At the ML-r2SCAN level, Ga/Lu site exchange in L12 LuGa$_{3}$ (charge: 0) shows an energy to exchange two nearby atoms of 2.66 eV.
At the ML-r2SCAN level, Au and Zn on each other's sites in Zn2Au in Pnma (charge: 0) shows an energy to exchange two nearby atoms of 0.23 eV.
According to ML-r2SCAN, Cu/Cd site exchange in CuCd$_{2}$TlSe$_{4}$ in #121 (charge: 0) has an energy to exchange two nearby atoms of 0.16 eV.
According to ML-r2SCAN, Mg and Sn on each other's sites in Mg3Sn in Pmmn (charge: 0) has an energy to exchange two nearby atoms of 0.72 eV.
According to ML-r2SCAN, Co and Pt on each other's sites in CoNi3Pt4 in I4/mmm (charge: 0) has an energy to exchange two nearby atoms of 0.19 eV.
According to ML-r2SCAN, Rh/Ru site exchange in La$_{6}$RuRhPt$_{2}$ in #51 (charge: 0) has an energy to exchange two nearby atoms of -0.10 eV.
According to ML-r2SCAN, Nb/Ca site exchange in CaNb$_{4}$O$_{11}$ in #182 (charge: 0) has an energy to exchange two nearby atoms of 2.82 eV.
According to ML-r2SCAN, Cu/Pd site exchange in CuPd$_{3}$Si$_{4}$ in #11 (charge: 0) has an energy to exchange two nearby atoms of 0.07 eV.
According to ML-r2SCAN, V/Ge site exchange in V$_{5}$Ge$_{3}$ in #140 (charge: 0) has an energy to exchange two nearby atoms of 2.54 eV.
According to ML-r2SCAN, Al/Ga site exchange in ordered Ga$_{0.5}$Al$_{1.5}$O$_{3}$ in #206 (charge: 0) has an energy to exchange two nearby atoms of -0.15 eV.
At the ML-r2SCAN level, Cd/Hf site exchange in CdZnHf$_{4}$N$_{3}$ in #186 (charge: 0) shows an energy to exchange two nearby atoms of 2.85 eV.
According to ML-r2SCAN, Bi/P site exchange in BiP$_{5}$ in #4 (charge: 0) has an energy to exchange two nearby atoms of 0.78 eV.
According to ML-r2SCAN, Zn/V site exchange in ZnV$_{2}$O$_{6}$ in #12 (charge: 0) has an energy to exchange two nearby atoms of 2.31 eV.
According to ML-r2SCAN, Pd/Te site exchange in PdTe$_{2}$ in #64 (charge: 0) has an energy to exchange two nearby atoms of 1.91 eV.
At the ML-r²SCAN+U level, Pb/Fe site exchange in PbFeNpO$_{6}$ in #163 (charge: 0) shows an energy to exchange two nearby atoms of 1.43 eV.
According to ML-r2SCAN, Sb/Mg site exchange in Ba$_{2}$MgSb$_{2}$O$_{8}$ in #12 (charge: 0) has an energy to exchange two nearby atoms of 1.76 eV.